These calculated values have been blurred a little, so none is exact

Si on C's site next to interstitial H in C (Fd-3m) was studied in approximate DFT-HSE06 (remark: Si_C–H_i(0) is lower with its parts further apart), where its (0/+) CTL above the VBM equals 2.46 eV. Within approximate DFT-HSE06, indium-site hafnium complexed with oxygen-site carbon in bixbyite In₂O₃ (#206) (remark: C_O–Hf_In(+7) may not be converged; the host may rearrange around C_O–Hf_In(+5); C_O–Hf_In(+5) may not be converged) is found to have a (5+/7+) CTL above the VBM of 0.86 eV. Ti on Mg's site next to interstitial H in MgO (Fm-3m) was studied in approximate DFT-HSE06, where its (-/0) CTL above the VBM equals 5.67 eV. An oxygen-site vacancy complexed with silicon-site phosphorus in α-quartz O₂Si was studied in approximate DFT-HSE06, where its (-/0) CTL above the VBM equals 5.82 eV. Within approximate DFT-HSE06, gallium-site magnesium complexed with gallium-site magnesium in beta-Ga₂O₃ is found to have a (-/0) CTL above the VBM of 0.85 eV. An oxygen–hafnium divacancy in m-HfO₂ was studied in approximate DFT-HSE06 (remark: v_Hf–v_O(-4) may not be converged), where its (4-/3-) CTL above the VBM equals 5.16 eV. Hydrogen in an interstitial position complexed with oxygen-site chlorine in cuprite Cu₂O was studied in approximate DFT-HSE06, where its (2-/-) CTL above the VBM equals 1.6 eV. Oxygen-site nitrogen complexed with oxygen-site nitrogen in rhombohedral perovskite AlLaO₃ was studied in approximate DFT-HSE06, where its (2+/3+) CTL above the VBM equals 1.62 eV. Within approximate DFT-HSE06, an oxygen-site vacancy complexed with yttrium-site calcium in cubic O₃Y₂ (#206) (remark: at or just beyond a band edge in HSE06) is found to have a (2-/-) CTL above the VBM of 5.93 eV. Within approximate DFT-HSE06, silicon-site scandium complexed with carbon-site fluorine in 4H-CSi (#186) is found to have a (0/+) CTL above the VBM of 1.29 eV. Within approximate DFT-HSE06, silicon-site arsenic complexed with silicon-site arsenic in zincblende Si₀.₅Ge₀.₅ (#216) (an ordered alloy) (remark: As_Si–As_Si(+2) can rearrange into a lower defect; As_Si–As_Si can rearrange into a lower defect) is found to have a (+/2+) CTL above the VBM of 0.54 eV. Ga on Al's site next to a vacancy of N in wurtzite AlN (P63mc) was studied in approximate DFT-HSE06, where its (2+/3+) CTL above the VBM equals 1.65 eV. Aluminum-site yttrium complexed with aluminum-site carbon in alpha-Al₂O₃ was studied in approximate DFT-HSE06, where its (+/2+) CTL above the VBM equals 1.06 eV. Within approximate DFT-HSE06, sulfur-site fluorine complexed with sulfur-site carbon in 2H-MoS₂ (#194) is found to have a (-/0) CTL above the VBM of 0.31 eV. An oxygen-site vacancy complexed with zinc-site silver in B4 OZn was studied in approximate DFT-HSE06, where its (-/+) CTL above the VBM equals 1.75 eV. Within approximate DFT-HSE06, copper in an interstitial position in diamond cubic Si (#227) is found to have a (0/+) CTL above the VBM of 0.91 eV. Within approximate DFT-HSE06, an oxygen-site vacancy complexed with tin-site tantalum in rutile O₂Sn is found to have a (+/3+) CTL above the VBM of 2.47 eV. Y on Zr's site next to Y on Zr's site in HfZrO4 (Pc) (an ordered alloy) was studied in approximate DFT-HSE06 (remark: the host may rearrange around Y_Zr–Y_Zr(+1)), where its (0/+) CTL above the VBM equals 0.28 eV. Within approximate DFT-HSE06, oxygen-site nitrogen in hexagonal La₂O₃ (remark: the host may rearrange around N_O(+7); N_O(+7) may not be converged; the host may rearrange around N_O(+5); N_O(+5) may not be converged) is found to have a (5+/7+) CTL above the VBM of 0.62 eV. Within approximate DFT-HSE06, Ti on Si's site next to a vacancy of Si in beta-Si3N4 (P63/m) (remark: Ti_Si–v_Si(0) can rearrange into a lower defect; the host may rearrange around Ti_Si–v_Si(0); the host may rearrange around Ti_Si–v_Si(-1); Ti_Si–v_Si can rearrange into a lower defect) is found to have a (-/0) CTL above the VBM of 1.72 eV. Within approximate DFT-HSE06, P on Te's site next to a vacancy of Cd in zinc-blende CdTe (F-43m) (remark: P_Te–v_Cd(+3) can rearrange into a lower defect; the host may rearrange around P_Te–v_Cd(+1); P_Te–v_Cd can rearrange into a lower defect) is found to have a (+/3+) CTL above the VBM of 0.11 eV.